Machine-learning estimates, not calculations

| Compound | Theory | Remark | Result |
|---|---|---|---|
| Pm3̄n V₃Sb(100)/Pnma LaBO₃(101) stack | estimated r2SCAN+rVV10 | this method failed a lab check: work of separation | interface separation energy 1.5 J/m^2 |
| P6₃/mmc Re(101̄0)/P4mm PbTiO₃(210) stack | estimated r2SCAN+rVV10 | this method failed a lab check: work of separation | interface separation energy 2.3 J/m^2 |
| C2/m NbAs₂(201̄)/Fm3̄m Co₂FeAl(111) stack | estimated r2SCAN+rVV10 | - | interface separation energy 3.1 J/m^2 |
| P6̄m2 TaN(101̄1)/Pm3̄m SrTl(111) stack | estimated r2SCAN+rVV10 | - | interface separation energy 2.3 J/m^2 |
| Immm CsS(101)/Cc Cu₂SiS₃(010) stack | estimated r2SCAN+rVV10 | - | interface separation energy 0.5 J/m^2 |
| Ba(110)/B-terminated CuAl2-structured W₂B(001) interface | estimated r2SCAN+rVV10 | this method has passed no lab check, and failed one on pairs that react | work of interfacial separation per unit area 2.2 J/m^2 |
| Pm-3m PrB6(111) on P-3m1 CaI2(0001) | estimated r2SCAN+rVV10 | this method failed a lab check: work of separation | interface separation energy 0.2 J/m^2 |
| I4/mmm MoSi₂(101)/P3₁21 Te(101̄0) stack | estimated r2SCAN+rVV10 | this method failed a lab check: work of separation | interface separation energy 1.4 J/m^2 |
| P4₂/mnm MoO₂(001)/Pca2₁ ZrO₂(110) stack | estimated r2SCAN+rVV10 | this method failed a lab check: work of separation | interface separation energy 2.4 J/m^2 |
| Pm-3m Ba3SnO(100) on Pm-3n Nb3Te(110) | estimated r2SCAN+rVV10 | - | interface separation energy 2.1 J/m^2 |
| I4/mmm Pt₂Si(101)/P2₁/c La₂SiO₅(100) stack | estimated r2SCAN+rVV10 | this method failed a lab check: work of separation | interface separation energy 1 J/m^2 |
| 4H SiC(0001)A on R-3 CaSnF6(01-12) | estimated r2SCAN+rVV10 | - | interface separation energy 2 J/m^2 |
| Pnma Co₂Si(100)/Cmcm ScSi(010) stack | estimated r2SCAN+rVV10 | - | interface separation energy 4.2 J/m^2 |
| W(110) on SrO(110) (rock salt structure) | estimated r2SCAN+rVV10 | this method failed a lab check: a work of adhesion's change between two substrates | work of interfacial separation per unit area 1.9 J/m^2 |
| P6₃/mmc TaS₂(0001)/P6₃/mmc BaNiO₃(101̄0) stack | estimated r2SCAN+rVV10 | this method failed a lab check: work of separation | interface separation energy 0.5 J/m^2 |
| I4/mmm TiH₂(101)/P2₁/c As₂S₃(010) stack | estimated r2SCAN+rVV10 | this method failed a lab check: work of separation | interface separation energy 1 J/m^2 |